Values estimated by a neural network (not simulated directly)

With ML-r²SCAN+rVV10, we obtain for MgCu2-type YPt$_{2}$(110)/rhombohedral PdCoO$_{2}$(01$\bar{1}$2) (remark: this method failed a lab check) a work per unit area to separate the interface into two free surfaces of 2.62 J/m^2.
With ML-r²SCAN+rVV10, we obtain for ML MoTe$_{2}$ supported on Pt(111) an unrelaxed separation energy per unit area of 1.41 J/m^2.
With ML-DFT-r2SCAN, we obtain for YIrSn$_{2}$ intermetallic (P2$_{1}$/m) a modulus of elasticity in shear of 31.1 GPa.
With ML-DFT-r2SCAN, we obtain for AsMgPS (Cc) (temperature: 300) an isotope-pure κ$_{ph}$ at T = 300 K, averaged over directions (BTE, r2SCAN) of 6.8 W/(m K).
Calculations on the TiC/Ge(110) interface with ML-r²SCAN with HSE06 band edges (remark: this method failed a lab check) yield an n-SBH of 0.46 eV.
With ML-DFT-r2SCAN, we obtain for the point defect $\mathrm{V_{Ir}}^{0}$ in MgCu$_{3}$Ir$_{4}$O$_{12}$ (magnesium copper iridium oxide) (Im$\bar{3}$) (Ir-rich) a formation energy of 1.30 eV.
Calculations on CaHg$_{2}$Se$_{3}$ (calcium mercury selenide) (Imm2) with ML-r²SCAN+rVV10 yield a formation energy of -0.79 eV atom⁻¹.
Calculations on the (112) face of Li$_{3}$Ca$_{2}$BiO$_{6}$ (lithium calcium bismuth oxide) (Fddd) with ML-DFT-r2SCAN yield an ionisation energy of 5.05 eV.